# Predictions of a model fitted to DFT for real and hypothetical materials (not calculations)

We ran ML-r2SCAN shifted to the HSE06 gap on Ca2ScRhO5 (calcium scandium rhodium oxide) (Cmc21) and found that its Δn at 589 nm is 0.19.